Calculated results with some random noise added

Task: estimate the approximate r2SCAN result for migration of the titanium interstitial in bixbyite scandium sesquioxide (space group #206) (q=+2, unpaired electrons: 2).
Answer: 3D migration barrier 2.11 eV

Q: What does approximate HSE06 give for Ca(La)-Si(Al) in rhombohedral lanthanum aluminium oxide (space group #167)?
A: The E_bind (neutral defects, isolated defects minus complex) is 4.58 eV.